Machine-learning estimates, not calculations

Crystal	Space group	Case	Functional	Remark	Result
4H-SiC	-	silicon-site boron neighboring silicon-site gold	ML-estimated HSE06	shallow levels aren't counted	trap level E$_t$ − E$_v$ (−/2−) 1.34 eV
beta-Si$_3$N$_4$	-	silicon-site tantalum neighboring silicon-site rhenium	surrogate HSE06	shallow levels aren't counted	trap level E$_t$ − E$_v$ (−/2−) 4.8 eV
bixbyite In$_2$O$_3$	-	copper interstitial neighboring oxygen-site carbon	estimated HSE06	shallow levels aren't counted	trap depth E$_c$ − E$_t$ (7+/5+) 1.77 eV
tetragonal SrTiO$_3$	I4/mcm, no. 140	vacancy on the titanium sublattice neighboring oxygen-site tellurium	ML-predicted HSE06	-	binding energy for $\mathrm{Te_{O}}$[2+] + $\mathrm{V_{Ti}}$[4−] → ($\mathrm{Te_{O}}$-$\mathrm{V_{Ti}}$)[2−] (positive = bound) 2.38 eV
LiTaO3	R3c	Ru migration by the interstitial mechanism, rhombohedral, charge 0	estimated r2SCAN	-	migration barrier 1.47 eV
cubic Sc2O3	Ia-3	interstitial Cu next to interstitial Na	ML-estimated HSE06	shallow levels aren't counted	trap level E$_t$ − E$_v$ (4+/3+) 0.24 eV
α-quartz SiO2	P3221	F on O's site next to O on Si's site	ML-estimated HSE06	shallow levels aren't counted	trap level E$_t$ − E$_v$ (2+/+) 0.43 eV
GaAs	F-43m	Mg migration by the interstitial mechanism, zinc-blende, charge 0	ML-estimated r2SCAN	-	migration barrier 1.19 eV
θ-Al2O3	C2/m	C on O's site next to P on Al's site	ML-estimated HSE06	-	binding energy for $\mathrm{C_{O}}$[0] + $\mathrm{P_{Al}}$[2+] → ($\mathrm{C_{O}}$-$\mathrm{P_{Al}}$)[2+] (positive = bound) 1.24 eV
wurtzite GaN	-	iron interstitial neighboring a copper interstitial	ML-HSE06	shallow levels aren't counted	trap level E$_t$ − E$_v$ (3+/2+) 0.46 eV
wurtzite ZnO	P6$_3$mc, no. 186	titanium interstitial migration, +4 charge state	ML-HSE06	-	migration barrier 1.46 eV
rutile GeO$_2$	P4$_2$/mnm, no. 136	antimony interstitial migration, +5 charge state	estimated r2SCAN	-	migration barrier 2.1 eV
monoclinic HfO$_2$	P2$_1$/c, no. 14	hafnium-site scandium neighboring hafnium-site iron	ML-predicted HSE06	-	binding energy for $\mathrm{Fe_{Hf}}$[+] + $\mathrm{Sc_{Hf}}$[−] → ($\mathrm{Fe_{Hf}}$-$\mathrm{Sc_{Hf}}$)[0] (positive = bound) 0.35 eV
InGaZnO$_4$	P2/m, no. 10	iron interstitial neighboring a vacancy on the indium sublattice, alloy in an ordered configuration	surrogate HSE06	-	binding energy for $\mathrm{V_{In}}$[3−] + $\mathrm{Fe_{i}}$[2+] → ($\mathrm{V_{In}}$-$\mathrm{Fe_{i}}$)[−] (positive = bound) 4.6 eV
monoclinic ZrO2	P21/c	Cl on O's site next to interstitial Co	surrogate HSE06	shallow levels aren't counted	trap level E$_t$ − E$_v$ (0/−) 4.89 eV
C	Fd$\bar{3}$m, no. 227	nickel interstitial neighboring germanium on a lattice site	surrogate HSE06	-	binding energy for neutral defects (positive = bound) 0.24 eV
HfZrO$_4$	Pc, no. 7	cobalt interstitial neighboring oxygen-site nitrogen, alloy in an ordered configuration	surrogate HSE06	-	binding energy for $\mathrm{N_{O}}$[4+] + $\mathrm{Co_{i}}$[3+] → ($\mathrm{N_{O}}$-$\mathrm{Co_{i}}$)[7+] (positive = bound) -1.18 eV
hexagonal La$_2$O$_3$	P$\bar{3}$m1, no. 164	nitrogen interstitial neighboring lanthanum-site tin	surrogate HSE06	-	binding energy for E$_F$ at the CBM (positive = bound) 0.13 eV
zincblende AlAs	-	nitrogen interstitial neighboring aluminum-site barium	estimated HSE06	-	binding energy for $\mathrm{Ba_{Al}}$[−] + $\mathrm{N_{i}}$[−] → ($\mathrm{Ba_{Al}}$-$\mathrm{N_{i}}$)[2−] (positive = bound) -0.21 eV
Si$_2$N$_2$O	Cmc2$_1$, no. 36	nitrogen-site sulfur neighboring nitrogen-site phosphorus	ML-predicted HSE06	-	binding energy for $\mathrm{P_{N}}$[0] + $\mathrm{S_{N}}$[+] → ($\mathrm{P_{N}}$-$\mathrm{S_{N}}$)[+] (positive = bound) 0.09 eV
zircon-type ZrSiO$_4$	I4$_1$/amd, no. 141	bromine interstitial migration, +1 charge state	estimated r2SCAN	-	migration barrier 0.24 eV
2H-WS2	P63/mmc	Si on S's site next to Ti on W's site	ML-estimated HSE06	shallow levels aren't counted	trap level E$_t$ − E$_v$ (0/−) 0.41 eV
rhombohedral LaAlO$_3$	-	lanthanum-site tungsten neighboring oxygen-site gallium	ML-HSE06	shallow levels aren't counted	trap level E$_t$ − E$_v$ (+/0) 3.33 eV
zincblende BAs	F$\bar{4}$3m, no. 216	tantalum interstitial migration, +2 charge state	surrogate r2SCAN	-	migration barrier 2.62 eV